1. tetragonal KZnAs(1 1 2) surface (space group P4/nmm, #129): ML-r²SCAN+rVV10 ionization potential 3.2 eV
2. orthorhombic La3Cu3RuPt9 (space group Pmm2, #25): ML-DFT (r2SCAN) estimated band gap 0.0 eV